Estimated by a model fitted to DFT

monoclinic HfO2, first-neighbour pair formed by an extra N atom between lattice sites and a single Sn atom replacing Hf by ML-predicted HSE06 → binding energy (positive if they attract) (Sn_Hf(0) + N_i(+2) → Sn_Hf–N_i(+2)) 0.3 eV
Hf0.5Zr0.5O2 in hafnia's polar orthorhombic form, with Hf and Zr in alternate (001) planes, W on the Hf sublattice directly beside B at a site normally held by Zr by ML-HSE06 → binding energy at E_F = mid-gap 1.01 eV
α-Al2O3, Br on O's site next to La on Al's site by ML-estimated HSE06 → binding energy (positive if they attract) (Fermi level at the conduction band's bottom) 0.91 eV
4H-SiC, B_C-F_C complex by ML-estimated HSE06 → binding energy for B_C(-1) + F_C(+3) → B_C–F_C(+2) 1.59 eV
2H-WSe2 (P63/mmc), complex of one Co atom in an interstitial position and Si at a site normally held by W at nearest-neighbour separation by ML-predicted HSE06 → binding energy (positive if they attract) (Si_W(-2) + Co_i(+1) → Si_W–Co_i(-1)) 1.15 eV
bixbyite In2O3 (Ia-3), complex of Zn in place of one In atom and a Cl interstitial by ML-predicted HSE06 → binding energy (positive if they attract) (Zn_In(-1) + Cl_i(+1) → Zn_In–Cl_i(0)) 0.93 eV
m-ZrO2, interstitial Mn paired with Nb on the Zr sublattice at nearest-neighbour distance by ML-HSE06 → neutral binding energy 0.39 eV
tetragonal SrTiO3, 1NN complex of the Hf-on-Sr substitution with a single Sr interstitial by estimated HSE06 → binding energy (positive if they attract) (Hf_Sr(0) + Sr_i(+2) → Hf_Sr–Sr_i(+2)) 0.36 eV
beta-Ga2O3 (C2/m), F substituting for O beside Ba replacing a Ga atom by estimated HSE06 → charge-neutral pair binding energy 4.01 eV
SiGe, ordered as zinc blende (the real alloy is random), nearest-neighbour pair of the Mg-on-Si substitution and Y occupying one Ge site by estimated HSE06 → complex binding energy, Mg_Si(-1) + Y_Ge(-1) → Mg_Si–Y_Ge(-2) 0.25 eV
β-Si3N4, nearest-neighbor pair of carbon substituting for silicon and substitutional boron on the silicon sublattice by ML-estimated HSE06 → binding energy in the neutral charge state 0.92 eV
InGaZnO4 (P2/m), Ge_In-Zn_Ga complex, an ordered alloy by surrogate HSE06 → binding energy for E_F pinned at the valence band's top 0.1 eV
wurtzite GaN (P63mc), substitutional Sn on the Ga site immediately neighbouring an interstitial O atom by ML-predicted HSE06 → neutral binding energy 0.66 eV
MgO (Fm-3m), single Br atom replacing O as a nearest neighbour of a single C atom replacing Mg by ML-estimated HSE06 → pair binding energy for a Fermi level at the conduction band's bottom 4.25 eV
low quartz (SiO2), nearest-neighbor pair of a Li atom at an interstitial site and C at an O site by ML-predicted HSE06 → energy released by the reaction C_O(-2) + Li_i(+1) → C_O–Li_i(-1) 3.11 eV
w-AlN, complex of Ga in place of one Al atom and interstitial K by surrogate HSE06 → energy released by the reaction Ga_Al(0) + K_i(-1) → Ga_Al–K_i(-1) 0.73 eV
cubic BN, As on B's site next to Fe on B's site by surrogate HSE06 → binding energy for As_B(0) + Fe_B(0) → As_B–Fe_B(0) 1.21 eV
2H-MoS2, vacant S site next to a Cu_i interstitial by ML-estimated HSE06 → binding energy for E_F pinned at mid-gap 1.38 eV
cubic Y2O3 (Ia-3), single Sc atom replacing Y with a single Ga atom replacing O as its nearest neighbour by surrogate HSE06 → binding energy of the pair in charge state +3 0.91 eV
zinc-blende InP, Ga on P's site next to Ga on P's site by ML-predicted HSE06 → binding energy evaluated at mid-gap 0.85 eV
zinc-blende GaAs, nearest-neighbor pair of a Ni interstitial and an As atom occupying a Ga site by ML-predicted HSE06 → complex binding energy for total charge 0 0.51 eV
bulk 2H-WS2, nearest-neighbor pair of Ti on the W site and Mo substituting for W by ML-predicted HSE06 → energy gain upon Mo_W(0) + Ti_W(0) → Mo_W–Ti_W(0) -0.13 eV